{"compound": "monoclinic Ca₂LaYS₄", "space_group": "P2/m, monoclinic", "method": "ML-PBEsol + SOC", "resistivity at 300 K [μΩ cm]": 22.4}
{"compound": "orthorhombic Cs₇Al₅F₂₂", "space_group": "P222₁, orthorhombic", "system": "Cs vacancy hopping, ion charge: 1, path: the easiest", "method": "ML-r2SCAN on a learned potential's paths", "migration barrier [eV]": 0.61}
{"compound": "Pm3̄m SrZrO₃ (110)/Pnma LaCrO₃ (100) interface", "method": "ML-r2SCAN+rVV10 with HSE06 band edges", "valence offset (film less substrate) [eV]": -0.94}
{"compound": "amorphous Ag28Si22Se50", "method": "ML-r2SCAN+rVV10", "remark": "a learned potential made the glass", "formation energy [eV/atom]": -0.22}